Read every value below as a machine-learned estimate of what the stated method would give, not as a calculation or measurement. Some random noise has been added.

Note on the W vacancy in monolayer WS2 after capturing the hydrogen adatom: binding energy (drop in energy from two distant neutral defects to one neutral pair) with estimated hybrid DFT (HSE06) is 2.4 eV.
For the E_bind for neutral defects (energy released on pairing) for the (Ca_Ga–Co_In) defect complex in CuAu-I ordered GaInAs2 (atomically ordered alloy), the estimated hybrid DFT (HSE06) value is about 0.51 eV.
Based on estimated hybrid DFT (HSE06), the binding energy (positive if they attract) (between neutral defects) for the vacancy-silver pair (V_O–Ag_Si) in zircon-type hafnium(IV) silicate is estimated at 6.7 eV.
We report the estimated hybrid DFT (HSE06) association energy (positive if bound) for neutral defects for an indium–silicon defect pair (In$_{\mathrm{Hf}}$–Si$_{\mathrm{O}}$) in m-hafnium(IV) oxide as about 1.6 eV.
For the As(Si)-V(O) associate in disilicon dinitride oxide (Cmc21), the binding energy (positive if they attract) (between neutral defects) expected from estimated hybrid DFT (HSE06) is 3.0 eV.
Evaluating the binding energy (positive if they attract) (between neutral defects) for the Ptᵢ–Nbᵢ complex in OZn with estimated hybrid DFT (HSE06) gives 2.86 eV.
For the pairing energy for neutral defects (> 0 is attractive) of the Te(As)–W(In) center in CuAu-I ordered InGaAs2 (ordered mixed crystal), estimated hybrid DFT (HSE06) yields about 0.1 eV.
Entry for As on Hf's site next to Br on O's site in HfZrO4 (Pc, an ordered alloy): estimated hybrid DFT (HSE06) binding energy E$_{b}$ (neutral pair from neutral constituents, energy cost of separating the pair) = 2.0 eV.
Turning to Zn on Ge's site next to interstitial Al in rutile GeO2 (P42/mnm), the estimated hybrid DFT (HSE06) pairing energy (neutral defects, isolated defects minus complex) amounts to about 5.7 eV.
The pair binding energy (> 0 is attractive) for neutral defects that estimated hybrid DFT (HSE06) assigns to Pd on Ge's site next to interstitial B in rutile GeO2 (P42/mnm) is about 3.4 eV.
We report the estimated hybrid DFT (HSE06) complex binding energy for neutral defects (positive = bound) for the palladium–tungsten complex (Pd_Sn–W_i) in α-tin(II) oxide as about 1.28 eV.
For a system consisting of the vacancy-Hf pair (V_Ge–Hf_Ge) in quartz-type GeO2, the estimated hybrid DFT (HSE06) binding energy (neutral pair from neutral constituents, energy released on pairing) is 2.9 eV.
Estimated hybrid DFT (HSE06) pair binding energy for neutral pair from neutral constituents (positive means attraction) for a substitutional S impurity at the O site neighboring an interstitial Co atom in tetragonal GeO₂: 0.59 eV.
